## SiGe (Ge content 40.625%)/Ge interface, coherently strained to (001)-oriented Si₀.₅Ge₀.₅
ML-HSE06 + spin-orbit coupling results
remark: this method failed a lab check
barrier height for electrons going from Si₀.₅₉₃₇₅Ge₀.₄₀₆₂₅ to Ge: 0.33 eV